Estimates, from a fitted model

Columns: ML-estimated compression modulus [GPa]; ML-estimated thermal conductivity [W/(m K)]; ML-estimated elastic modulus E [GPa]
Cr₂Nb₃CaI₃O₁₀, 63 1.57 93
V₀.₈Mo₀.₂, 182 33.2 126
Mn3.66Sn0.34, 103 5.9 161
V₂N, 265 31.6 359
Ni₂Co₂Hf, 182 22.3 195
PbMnO₃, 91 2.26 130
CTe₀.₄S₀.₆, 13.0 2.76 18.6
SbIr2, 214 11.0 179
YbAsSe, 73 2.10 88
SbSe, 39.8 1.03 45.7
Tb₀.₉₄Sb₀.₀₆Te [Fm3̄m, no. 225], 59 8.5 64
Mn₂Te₃S₈, 24.5 1.63 36.5
HgF₁.₉₂H₀.₀₈, 81 1.10 39.6
VAlH₆NO₅, 44.7 1.66 64
BaTcO3 [Pnma], 151 5.00 189
CaMgC₁.₈Ge₀.₂O₆, 98 4.28 120